# Values estimated by a neural network for possibly hypothetical materials (not first-principles results)

| compound | method | remark | W_sep [J m⁻²] |
|---|---|---|---|
| rhombohedral AlF₃(101̄4)/rhombohedral Ba₃Nb₂O₈(011̄2) interface, coincidence cell 3 | ML-r²SCAN+rVV10 | this method failed a lab check | 1.4 |
| hexagonal Ti₂GaN(101̄0)/cubic Ge(100) interface | ML-r²SCAN+rVV10 | this method failed a lab check | 1.5 |
| R-3m RbLuO2(0001) on P4mm BaTiO3(110), fit 2 | ML-r²SCAN+rVV10 | this method failed a lab check | 0.4 |
| tetragonal K₂HgO₂(001)/tetragonal AgIn₅Se₈(001) interface | ML-r²SCAN+rVV10 | this method failed a lab check | 0.4 |
| hexagonal ThNi₂(101̄1)/cubic TiCoSb(110) interface | ML-r²SCAN+rVV10 | this method failed a lab check | 2.9 |
| cubic Na₂Te(110)/tetragonal Co₂B(110) interface | ML-r²SCAN+rVV10 | this method failed a lab check | 1.5 |
| cubic RuAl(110)/cubic Si(111) interface | ML-r²SCAN+rVV10 | this method failed a lab check | 3.7 |
| R-3m Y2C(0001) on F-43m InP(110) | ML-r²SCAN+rVV10 | this method failed a lab check | 2.3 |
| R-3m RbLuSe2(10-14) on Pnma Sr3GeO(100) | ML-r²SCAN+rVV10 | this method failed a lab check | 0.6 |
| hexagonal ZnO(101̄0)/cubic YIr₂(111) interface | ML-r²SCAN+rVV10 | this method failed a lab check | 3.1 |
| tetragonal FePt(001)/trigonal SiTe₂(101̄0) interface, coincidence cell 4 | ML-r²SCAN+rVV10 | this method failed a lab check | 2.7 |
| Fm-3m GeTe(110) on P63/mmc MoTe2(0001), fit 2 | ML-r²SCAN+rVV10 | this method failed a lab check | 0.3 |
| cubic CrN(100)/monoclinic PrNbO₄(010) interface | ML-r²SCAN+rVV10 | this method failed a lab check | 1.3 |
| Pnma LaScO3(100) on P63/mmc WSe2(0001) | ML-r²SCAN+rVV10 | this method failed a lab check | 0.4 |
| cubic Bi₂Ru₂O₇(100)/orthorhombic Sr₃Sn₂O₇(100) interface | ML-r²SCAN+rVV10 | this method failed a lab check | 1.1 |
| orthorhombic YSi(010)/tetragonal Ta₂B(001) interface | ML-r²SCAN+rVV10 | this method failed a lab check | 2.9 |
| trigonal Cs₂PtC₂(101̄0)/cubic PbS(110) interface | ML-r²SCAN+rVV10 | this method failed a lab check | 0.3 |
| monoclinic Ta₂O₅(110)/rhombohedral CaCN₂(112̄0) interface | ML-r²SCAN+rVV10 | this method failed a lab check | 1.4 |
| R-3m LaCuO2(01-12) on Fm-3m GeSn(100) | ML-r²SCAN+rVV10 | this method failed a lab check | 0.8 |
| hexagonal Ti(101̄1)/cubic Mo₃Ge(111) interface | ML-r²SCAN+rVV10 | this method failed a lab check | 5.2 |
| cubic TiRu(100)/orthorhombic SrH₂(011) interface | ML-r²SCAN+rVV10 | this method failed a lab check | 2.1 |
| hexagonal Hf₅Si₃(101̄0)/cubic KCl(110) interface | ML-r²SCAN+rVV10 | this method failed a lab check | 0.8 |
| P4mm PbTiO3(100) on I41/amd BaCu2O2(001), fit 2 | ML-r²SCAN+rVV10 | this method failed a lab check | 2.2 |
| cubic PbS(100)/hexagonal NbN(101̄0) interface | ML-r²SCAN+rVV10 | this method failed a lab check | 0.6 |